Estimates, from a fitted model

ML-estimated formation enthalpy [eV/atom]:
NiLa | -0.27
RuCa$_2$S$_4$ | -1.44
Zn$_3$Ca$_{12}$Si$_3$N$_{14}$ | -1.14
CrGd | 0.01
Na3PO4 | -2.51
SnNi$_2$La$_2$ | -0.54
Al$_4$Li$_{15}$ | -0.10
CuEu$_3$Cl$_{11}$ | -2.02
Cd$_{13}$Ca (Fm$\bar{3}$c) | -0.09
NiSe$_6$O$_{13}$ | -0.90
SiPt$_7$ | -0.22
Ti$_{0.12}$Si$_{2.88}$N$_4$ | -1.23
EuS$_6$ | -0.76
PdMoF$_8$ | -2.15
Pd$_7$S$_2$ | -0.17
Ag$_7$Eu$_2$ | -0.20
NiHfF$_6$ | -3.34
TaHO$_3$ | -2.47
Be$_2$PrNbO$_6$ | -3.22
Sb$_2$S (P$\bar{3}$m1) | -0.17
Cd$_{0.9}$Cu$_{0.1}$O | -1.24
SrH$_2$O$_2$ | -2.01
Ta$_5$N$_{5.94}$Bi$_{0.06}$ | -1.22
Pd$_2$Na | -0.19
RhY$_3$O$_6$ | -3.19
HgMnS$_3$ | -0.52
Mn2.85O0.15N1.95 | -0.50
Mg$_5$SrO$_6$ (C2/m) | -3.06
NiH$_6$SO$_7$ | -1.24
NdNaRb$_2$Br$_6$ | -2.11
V$_2$RhSmO$_8$ | -2.47
In$_2$Ge$_2$Se$_5$ | -0.45